ML estimates (not calculations):

Calculations on rhombohedral Hf3Ir8Nb (R-3m) with ML-HSE06 hybrid DFT yield a predicted energy band gap of 0.00 eV.
Calculations on monoclinic AgGdO2 (Cm) with ML-HSE06 hybrid DFT yield a predicted energy band gap of 3.13 eV.
With ML-HSE06 hybrid DFT, we obtain for triclinic Ge3H4I6N12 (P-1) a predicted energy band gap of 2.77 eV.
With ML-HSE06 hybrid DFT, we obtain for triclinic C16H16Sn4S4 (P-1) a predicted energy band gap of 3.28 eV.
With ML-HSE06 hybrid DFT, we obtain for Rb8Co3CrMo2Re2N14 (P1) a predicted energy band gap of 1.41 eV.
With ML-HSE06 hybrid DFT, we obtain for monoclinic lithium strontium germanate (C2/c) a predicted energy band gap of 5.76 eV.
With ML-HSE06 hybrid DFT, we obtain for rhombohedral AsLa8S4Se3 (R-3m) a predicted energy band gap of 0.00 eV.
Calculations on Ga2(SeO3)3 (Ibam) with ML-HSE06 hybrid DFT yield a predicted energy band gap of 5.51 eV.
Calculations on monoclinic Al2CuNaSe4 (Pc) with ML-DD-RSH-CAM with spin-orbit coupling yield a predicted energy band gap of 3.67 eV.
Calculations on orthorhombic Ag6F7NaZn (Imma) with ML-HSE06 hybrid DFT yield a predicted energy band gap of 0.55 eV.
With ML-HSE06 hybrid DFT, we obtain for tetragonal Au2F11Ga3MgS3 (I4/m) a predicted energy band gap of 3.09 eV.
With ML-HSE06 hybrid DFT, we obtain for cubic sodium antimonide (Fm-3m) a predicted energy band gap of 1.07 eV.